Estimates for ideal, clean interfaces

When NiB(010)/La10Si8O3(10-10) is calculated with ML-r²SCAN+rVV10, the work of separation is 2.21 J/m².